Machine-learning estimates, not calculations

Within ML-predicted DFT-HSE06, Lu on Hf's site next to Lu on Hf's site in HfO2 (space group Pca21) is found to have a binding energy (positive if they attract) (Lu_Hf(0) + Lu_Hf(+1) → Lu_Hf–Lu_Hf(+1)) of 0.75 eV.